{"compound": "monoclinic Lu₂WO₆(101) with a cubic KI(100) overlayer", "method": "ML-r2SCAN+rVV10 with HSE06 band edges", "VBM of KI relative to Lu₂WO₆ [eV]": 1.46}
{"compound": "monoclinic Te₂O₅(101̄) with a rhombohedral NaInS₂(101̄1) overlayer", "method": "ML-r2SCAN+rVV10 with HSE06 band edges", "VBM of NaInS₂ relative to Te₂O₅ [eV]": 1.56}
{"compound": "cubic SnTe(110) with a trigonal Te(101̄0) overlayer", "method": "ML-r2SCAN+rVV10 with HSE06 band edges", "VBM of Te relative to SnTe [eV]": -0.40}
{"compound": "tetragonal Ca₄As₂O(001) with a tetragonal Pb₂ZrTiO₆(110) [perovskite (100)] overlayer", "method": "ML-r2SCAN+rVV10 with HSE06 band edges", "VBM of Pb₂ZrTiO₆ relative to Ca₄As₂O [eV]": -2.64}
{"compound": "orthorhombic Ag₂BaSnS₄(010) with a rhombohedral CdCl₂(0001) overlayer", "method": "ML-r2SCAN+rVV10 with HSE06 band edges", "VBM of CdCl₂ relative to Ag₂BaSnS₄ [eV]": -3.51}
{"compound": "P212121 BaSiO3(001) on F-43m BeTe(110)", "method": "ML-r2SCAN+rVV10 with HSE06 band edges", "VBM of BaSiO₃ relative to BeTe [eV]": -3.02}
{"compound": "P-3m1 CaZn2P2(0001) on P-6m2 GaSe(0001)", "method": "ML-r2SCAN+rVV10 with HSE06 band edges", "VBM of CaZn₂P₂ relative to GaSe [eV]": 1.08}
{"compound": "rhombohedral CuInO₂(011̄2) with a cubic Na₂S(111) overlayer", "method": "ML-r2SCAN+rVV10 with HSE06 band edges", "VBM of Na₂S relative to CuInO₂ [eV]": -0.66}
{"compound": "hexagonal MoTe₂(0001) with an orthorhombic LaFeO₃(100) overlayer", "method": "ML-r2SCAN+rVV10 with HSE06 band edges", "VBM of LaFeO₃ relative to MoTe₂ [eV]": -1.45}
{"compound": "trigonal CaMg₂Sb₂(101̄1) with a tetragonal KN₃(100) overlayer", "method": "ML-r2SCAN+rVV10 with HSE06 band edges", "VBM of KN₃ relative to CaMg₂Sb₂ [eV]": -3.50}
{"compound": "P-3m1 CaO2H2(0001) on Fm-3m BaO(100)", "method": "ML-r2SCAN+rVV10 with HSE06 band edges", "VBM of CaO₂H₂ relative to BaO [eV]": -2.16}
{"compound": "Pnma GdAlO3(001) on Pnma MoO3(100)", "method": "ML-r2SCAN+rVV10 with HSE06 band edges", "remark": "4f levels left out", "VBM of GdAlO₃ relative to MoO₃ [eV]": 1.69}